Values estimated by a neural network for known or invented materials (not first-principles results):

LaYN2 (P4/nmm) by ML-r2SCAN+rVV10 -> shear modulus G 66 GPa
TaNi3Mn2 (Cmmm) by ML-r2SCAN -> shear modulus G 77 GPa
Ra3HfIn4 (P4/mmm) by ML-PBEsol -> shear modulus G 16.2 GPa
YNiRhAs (Cm) by ML-r2SCAN -> shear modulus G 50 GPa